## aluminum telluride (space group No. 12), Br-on-Te substitution (Br(Te))
ML-HSE06 results
remark: further charges may be stable
ε(0/+1) − Ev: 1.5 eV

## barium tetratitanate (space group No. 59), Cl-on-O substitution (Cl(O))
ML-HSE06 results
remark: further charges may be stable
ε(0/+1) − Ev: 3.8 eV

## In2Si2S7 (space group No. 12), antisite In on the Si sublattice (In(Si))
ML-r²SCAN with HSE06 band edges results
remark: further charges may be stable
ε(0/+1) − Ev: 0.5 eV

## thorium diselenide (space group No. 164), Se-site vacancy (V(Se))
ML-DD-RSH-CAM results
remark: further charges may be stable
ε(0/+1) − Ev: 2.4 eV

## tungsten disulfide (space group No. 194), Cu-on-W substitution (Cu(W))
ML-HSE06 results
remark: further charges may be stable
ε(0/+1) − Ev: 0.0 eV

## MgSnO3 (space group I4/mcm), Sb on Sn's site
ML-r²SCAN with HSE06 band edges results
remark: further charges may be stable
ε(0/+1) − Ev: 3.4 eV

## CdGeTeO6 (space group No. 149), Al-on-Cd substitution (Al(Cd))
ML-HSE06 results
remark: further charges may be stable
ε(0/+1) − Ev: 3.7 eV

## magnesium telluride (space group No. 216), F-on-Te substitution (F(Te))
ML-HSE06 results
remark: further charges may be stable
ε(0/+1) − Ev: 2.4 eV

## scandium(III) telluride (space group No. 70), I-on-Te substitution (I(Te))
ML-HSE06 results
remark: further charges may be stable
ε(0/+1) − Ev: 0.6 eV

## CsBaAs (space group No. 216), Dy-on-Ba substitution (Dy(Ba))
ML-HSE06 results
remark: further charges may be stable; 4f levels left out
ε(0/+1) − Ev: 1.5 eV

## Rb4Be11Si2As2P4 (space group C2/m), interstitial P
ML-r²SCAN+rVV10 with HSE06 band edges results
remark: further charges may be stable
ε(0/+1) − Ev: 0.2 eV

## Li8PbO6 (space group R-3), H on O's site
ML-r²SCAN with HSE06 band edges results
remark: further charges may be stable
ε(0/+1) − Ev: 3.1 eV